| compound | method | remark | static dielectric constant |
|---|---|---|---|
| amorphous Sb58As18S24 | ML-r2SCAN meta-GGA | a learned potential made the glass | 35 |
| amorphous As18Te18S64 | ML-r2SCAN meta-GGA | a learned potential made the glass | 11 |
| amorphous Zn64Ga21In15 oxide | ML-r2SCAN meta-GGA | a learned potential made the glass | 13 |
| amorphous 41.8Nb2O5-58.2ZrO2 (mol%) | ML-r2SCAN meta-GGA | a learned potential made the glass | 23 |
| a-Si0.56B0.33Ba0.11O1.276N0.299 | ML-r2SCAN meta-GGA | a learned potential made the glass | 5.8 |
| amorphous Hf79Si14Al7 oxide | ML-r2SCAN meta-GGA | a learned potential made the glass | 16 |
| a-Hf0.75Sc0.17Al0.08O0.957N0.612 | ML-r2SCAN meta-GGA | a learned potential made the glass | 23 |
| amorphous 24.7In2O3-38.4SnO2-24.7ZrO2-12.3Al2O3 (mol%) | ML-r2SCAN meta-GGA | a learned potential made the glass | 16 |
| amorphous H64Si11C19N6 at 2.406 g/cm³ | ML-r2SCAN meta-GGA | a learned potential made the glass | 6.4 |
| amorphous Si85Ti9Se6 oxide | ML-r2SCAN meta-GGA | a learned potential made the glass | 4.4 |
| amorphous Hf53La23Si20Al4 oxide | ML-r2SCAN meta-GGA | a learned potential made the glass | 16 |
| amorphous 72ZnO-20SnO2-8GeO2 (mol%) | ML-r2SCAN meta-GGA | a learned potential made the glass | 13 |